Surrogate-model predictions

ML-predicted r2SCAN+rVV10 run on film of tetragonal Ta5Ge3(110) on cubic ScAl3(111) finished: work of separation = 3.4 J/m²
ML-predicted r2SCAN+rVV10 run on P4/mmm BaNb4O6(001) on Cmce LaOS(201) (remark: this method failed a lab check: work of separation) finished: work of separation = 1.3 J/m²
ML-predicted r2SCAN+rVV10 run on film of hexagonal Nb5N6(10-10) on tetragonal ZrS(001) finished: work of separation = 2 J/m²
ML-predicted r2SCAN+rVV10 run on Cmcm SrSn(001) on Fm-3m Al(100) finished: work of separation = 1.1 J/m²
ML-predicted r2SCAN+rVV10 run on film of orthorhombic NiSb2(010) on orthorhombic IrSi(011) finished: work of separation = 1.6 J/m²
ML-predicted r2SCAN+rVV10 run on film of hexagonal Tl(10-11) on orthorhombic V3B4(001) finished: work of separation = 2.2 J/m²
ML-predicted r2SCAN+rVV10 run on AgMg(110) on Y2O3(110) (bixbyite structure) (remark: this method failed a lab check: a work of adhesion's change between two substrates) finished: work of separation = 1.4 J/m²
ML-predicted r2SCAN+rVV10 run on film of hexagonal TaS2(0001) on cubic PrMg(110) finished: work of separation = 2.4 J/m²
ML-predicted r2SCAN+rVV10 run on film of cubic PrCd(100) on cubic V(110) finished: work of separation = 2.9 J/m²
ML-predicted r2SCAN+rVV10 run on Pbcn V2C(110) on I-42d CuGaS2(110) (remark: this method failed a lab check: work of separation) finished: work of separation = 3.1 J/m²
ML-predicted r2SCAN+rVV10 run on film of tetragonal Ta2Si(101) on monoclinic BiVO4(11-1) (remark: this method failed a lab check: work of separation) finished: work of separation = 2.1 J/m²
ML-predicted r2SCAN+rVV10 run on film of orthorhombic Hf3AlN(021) on tetragonal CuGaSe2(101) (remark: this method failed a lab check: work of separation) finished: work of separation = 2.3 J/m²
ML-predicted r2SCAN+rVV10 run on R-3m Sr2NI(0001) on Ibam Ba2ZnAs2(010) finished: work of separation = 0.3 J/m²
ML-predicted r2SCAN+rVV10 run on Fm-3m La(111) on R3c LiNbO3(11-20) (remark: this method failed a lab check: work of separation) finished: work of separation = 2 J/m²
ML-predicted r2SCAN+rVV10 run on film of orthorhombic DyCl3(010) on tetragonal Mg2NF(101) finished: work of separation = 0.5 J/m²
ML-predicted r2SCAN+rVV10 run on Pnnm FeP2(010) on Pcca BiGaO3(001) finished: work of separation = 1.5 J/m²
ML-predicted r2SCAN+rVV10 run on film of rhombohedral Ti5Al2C3(0001) on rhombohedral Ba2NF(01-12) (remark: this method failed a lab check: work of separation) finished: work of separation = 0.7 J/m²
ML-predicted r2SCAN+rVV10 run on film of orthorhombic CuTe(001) on cubic Mo3Ge(100) finished: work of separation = 1.8 J/m²
ML-predicted r2SCAN+rVV10 run on film of cubic Ta(111) on cubic Pd13Te3(111) finished: work of separation = 5.6 J/m²
ML-predicted r2SCAN+rVV10 run on film of orthorhombic Pd3Te2(110) on cubic HfIr3(100) finished: work of separation = 3.7 J/m²
ML-predicted r2SCAN+rVV10 run on film of orthorhombic ZrGe(001) on rhombohedral HgIn(01-12) finished: work of separation = 1.5 J/m²
ML-predicted r2SCAN+rVV10 run on I4/mcm Pt3Ge(101) on Pm-3m LuPd(100) finished: work of separation = 4.4 J/m²
ML-predicted r2SCAN+rVV10 run on film of monoclinic HfO2(11-1) on orthorhombic BiF3(010) finished: work of separation = 1.4 J/m²
ML-predicted r2SCAN+rVV10 run on film of orthorhombic PtSi(100) on hexagonal La10Si8O3(10-10) finished: work of separation = 2.6 J/m²
ML-predicted r2SCAN+rVV10 run on P63/mmc NbSe2(0001) on I4122 CdAs2(100) (remark: this method failed a lab check: work of separation) finished: work of separation = 0.7 J/m²
ML-predicted r2SCAN+rVV10 run on P21/c Co2Al9(001) on F-43m SiC(110) (remark: this method failed a lab check: work of separation) finished: work of separation = 3.3 J/m²
ML-predicted r2SCAN+rVV10 run on film of orthorhombic HfSi2(010) on tetragonal MoSi2(001) finished: work of separation = 3.5 J/m²
ML-predicted r2SCAN+rVV10 run on C2/m Pt3Si(110) on P212121 BaGeO3(001) (remark: this method failed a lab check: work of separation) finished: work of separation = 1.2 J/m²
ML-predicted r2SCAN+rVV10 run on film of hexagonal AuSn(0001) on cubic Cu3Au(100) finished: work of separation = 2.6 J/m²
ML-predicted r2SCAN+rVV10 run on P-421c Pd4S(100) on R-3c Ga2O3(0001) (remark: this method failed a lab check: work of separation) finished: work of separation = 1.5 J/m²
ML-predicted r2SCAN+rVV10 run on film of cubic CoCr2O4(100) on cubic SnF3(100) finished: work of separation = 1.5 J/m²
ML-predicted r2SCAN+rVV10 run on P4/mmm TaRu(101) on C2/m Sc2Si2O7(010) (remark: this method failed a lab check: work of separation) finished: work of separation = 1.8 J/m²